Approximate values: calculated results with some random noise added.

Property: barrier height for holes going from β-Al1.25In0.5Ga0.25O3 to β-In0.25Ga1.75O3; system: a β-Al1.25In0.5Ga0.25O3/β-(In0.125Ga0.875)2O3 heterostructure grown on β-In0.25Ga1.75O3(−201) (remark: this method failed a lab check: barrier for holes); approximate dielectric-dependent hybrid + spin-orbit coupling value: about -0.11 eV.
System: an AlAsSb (Sb content 75%)/AlGaSb (Al content 18.75%) heterostructure grown on GaSb(001); functional: approximate HSE06 + spin-orbit coupling; barrier height for holes going from AlAs0.25Sb0.75 to Al0.1875Ga0.8125Sb: about -0.40 eV.
With exchange and correlation described by approximate HSE06 + spin-orbit coupling, the barrier height for holes going from Al0.5625Ga0.4375As0.4375Sb0.5625 to GaAs0.25Sb0.75 for Al0.5625Ga0.4375As0.4375Sb0.5625/GaAs0.25Sb0.75 on GaAs0.25Sb0.75(001) is -0.35 eV.
This section concerns a Zn0.125Cd0.25Mg0.625S0.125Se0.875/CdS0.75Se0.1875Te0.0625 heterostructure grown on InP(001), whose barrier height for holes going from Zn0.125Cd0.25Mg0.625S0.125Se0.875 to CdS0.75Se0.1875Te0.0625 in approximate HSE06 + spin-orbit coupling is -0.3 eV.
The barrier height for holes going from InAs0.25P0.75 to In0.625Al0.375As obtained with approximate HSE06 + spin-orbit coupling for InAs0.25P0.75/In0.625Al0.375As on InP(001) is about -0.1 eV.
The barrier height for holes going from Al0.125Ga0.875As0.8125P0.1875 to In0.25Ga0.75As0.3125P0.6875 obtained with approximate HSE06 + spin-orbit coupling for Al0.125Ga0.875As0.8125P0.1875/In0.25Ga0.75As0.3125P0.6875 on In0.25Ga0.75P(001) is 0.1 eV.
Question: For an In0.5Ga0.5As0.75P0.25/InAsP (P content 93.75%) heterostructure grown on InP(110), what is the barrier height for holes going from In0.5Ga0.5As0.75P0.25 to InAs0.0625P0.9375 in approximate HSE06 + spin-orbit coupling? Answer: 0.4 eV.
What does approximate dielectric-dependent hybrid + spin-orbit coupling give for the barrier height for holes going from LaAlO3 to CaTiO3 of a lanthanum aluminate/calcium titanate heterostructure grown on LSAT(001)? -0.1 eV.
Within the approximate dielectric-dependent hybrid + spin-orbit coupling approximation, the barrier height for holes going from LaAl0.5Y0.5O3 to K0.5Ag0.5SbO3 for a LaAl0.5Y0.5O3/K0.5Ag0.5SbO3 heterostructure grown on PbTi0.75Ge0.25O3(001) takes the value -0.6 eV.
With the approximate HSE06 + spin-orbit coupling functional, the barrier height for holes going from CdS0.5625Se0.4375 to CdSe for a CdSSe (Se content 43.75%)/cadmium selenide heterostructure grown on GaSb(001) works out to 0.08 eV.
The approximate dielectric-dependent hybrid + spin-orbit coupling value of the barrier height for holes going from Ca0.5Pb0.5SnO3 to Ba0.5Pb0.5TiO3 for a Ca0.5Pb0.5SnO3/Ba0.5Pb0.5TiO3 heterostructure grown on SrTiO3(001) is -0.2 eV.
In approximate HSE06 + spin-orbit coupling, the barrier height for holes going from InAs0.375P0.625 to In0.375Ga0.625As0.9375P0.0625 associated with an InAsP (P content 62.5%)/In0.375Ga0.625As0.9375P0.0625 heterostructure grown on InP(001) is about -0.22 eV.
Next is an InAlAs (In content 50%)/InAsP (P content 56.25%) heterostructure grown on InP(001), where approximate HSE06 + spin-orbit coupling puts the barrier height for holes going from In0.5Al0.5As to InAs0.4375P0.5625 at -0.3 eV.
The short answer is that the approximate HSE06 + spin-orbit coupling barrier height for holes going from In0.6875Ga0.3125As0.5P0.5 to In0.875Ga0.125P for an In0.6875Ga0.3125As0.5P0.5/InGaP (In content 87.5%) heterostructure grown on InP(001) is about 0.2 eV.
For the barrier height for holes going from Cd0.5Mg0.5Te to Hg0.1875Cd0.8125Te for Cd0.5Mg0.5Te/Hg0.1875Cd0.8125Te on CdTe(001), the approximate HSE06 + spin-orbit coupling value is about -0.61 eV.
The approximate dielectric-dependent hybrid + spin-orbit coupling number for the barrier height for holes going from β-Al0.5In0.25Ga1.25O3 to β-AlGaO3 of β-Al0.5In0.25Ga1.25O3/β-AlGaO3 on β-Ga2O3(−201) (remark: this method failed a lab check: barrier for holes) is about 0.5 eV.
We consider a ZnCdS (Zn content 43.75%)/zinc selenide heterostructure grown on GaAs(001), for which the approximate HSE06 + spin-orbit coupling barrier height for holes going from Zn0.4375Cd0.5625S to ZnSe is about -0.49 eV.
